These calculated values have been blurred a little, so none is exact

Crystal  Symmetry  Case  Theory  Remark  Result
α-Al2O3  -  C–Y complex (CO–YAl)  approximate HSE06  the host may rearrange around C_O–Y_Al(+2)  (2+/+) charge transition level above the VBM 2.99 eV
2H-MoS2  P6_3/mmc, hexagonal  Cl–vacancy complex (ClS–VS)  approximate HSE06  -  (0/-) charge transition level above the VBM 0.48 eV
AlN  -  As incorporated on the N sublattice (AsN)  approximate HSE06  As_N can rearrange into a lower defect  (3+/2+) charge transition level above the VBM 0.3 eV
MgO  -  Na–vacancy complex (NaMg–VMg)  approximate HSE06  -  (-/2-) charge transition level above the VBM 1.16 eV
monoclinic Ga2O3  -  C–Fe complex (CO–FeGa)  approximate HSE06  -  (3+/+) charge transition level above the VBM 2.48 eV
m-ZrO2  -  Ga–Sc complex (GaZr–ScZr)  approximate HSE06  the host may rearrange around Ga_Zr–Sc_Zr(0)  (0/2-) charge transition level above the VBM 1.38 eV
HfO2  Pca2_1, orthorhombic  N incorporated on the O sublattice (NO)  approximate HSE06  the host may rearrange around N_O(+7); N_O(+7) may not be converged; the host may rearrange around N_O(+5); N_O(+5) may not be converged  (7+/5+) charge transition level above the VBM -0.23 eV
Si  -  substitutional Pd dopant (PdSi)  approximate HSE06  -  (+/0) charge transition level above the VBM 0.48 eV